Estimated by a model fitted to DFT

LaRh₂(111) on a Cd(0001) substrate was studied in ML-estimated r2SCAN+rVV10, where its work of separation equals 2.25 J/m².
Ti(0001) on an OsP₂(001) substrate was studied in ML-estimated r2SCAN+rVV10 (remark: this method failed a lab check: work of separation), where its work of separation equals 5.3 J/m².
Within ML-estimated r2SCAN+rVV10, ZnSiAs₂(110) on a Cu₃VSe₄(110) substrate is found to have a work of separation of 0.8 J/m².
the Li(110)/MgWO₄(010) (wolframite type) interface was studied in ML-estimated r2SCAN+rVV10 (remark: this method failed a lab check: a work of adhesion's change between two substrates), where its work of separation equals 1.24 J/m².